| Crystal | Space group | System | Theory | Remark | Result |
|---|---|---|---|---|---|
| RaBiO2Br | Cmcm | - | ML-hybrid DFT (HSE06) | - | estimated electronic band gap 4.2 eV |
| NiSc3 on amorphous Al2O3 with 2 O/nm² between them | - | - | ML-DFT (r2SCAN) | a learned potential made the glass; this method failed a lab check | effective work function 3.4 eV |
| ordered Cs₁.₅Li₁.₅PuCoIrS₆ | Pmm2 | - | ML-hybrid DFT (HSE06) | - | estimated electronic band gap 1.4 eV |
| zirconium (Zr) | P6/mmm | dilute Mn impurity | ML-DFT (r2SCAN) | - | impurity solution energy relative to its pure element 0.4 eV |
| C₁₃H₁₁N₃O₂ | P1̄ | calculated at 300 K | ML-DFT (r2SCAN) | - | κ_lat without phonon-isotope scattering 1.7 W/mK |
| amorphous Al₂O₃ covered by CoBi | - | - | ML-DFT (r2SCAN) | a learned potential made the glass; this method failed a lab check | effective work function 4.3 eV |
| amorphous HfO₂ covered by Ni₃La | - | - | ML-DFT (r2SCAN) | a learned potential made the glass; this method failed a lab check | effective work function 3.5 eV |
| ordered AlIn₀.₅Ga₀.₅O₃ | R3c | (112̄0) slab | ML-r2SCAN+rVV10 | - | VBM depth below vacuum 7.0 eV |
| Cu2 Hg1 Se3 Sn1 Te1 | P1 | - | ML-DFT (r2SCAN) | without LO-TO splitting | highest-frequency Γ mode without LO–TO splitting 218 cm^-1 |
| ordered Ba₃As₁.₅P₀.₅ | P2₁/c | (001) slab, from the bulk band edges | ML-r2SCAN+rVV10 | - | VBM depth below vacuum 2.6 eV |
| amorphous Ga27Ge12As61 | - | - | ML-r2SCAN+D3 | a learned potential made the glass | formation energy per atom (ΔE_f) -0.3 eV atom⁻¹ |
| InGaSb (In content 25%)/AlAsSb (Sb content 62.5%), coherently strained to (001)-oriented In₀.₁₂₅Ga₀.₈₇₅Sb | - | - | ML-HSE06 + SOC | this method failed a lab check | VBO (In₀.₂₅Ga₀.₇₅Sb − AlAs₀.₃₇₅Sb₀.₆₂₅) 0.5 eV |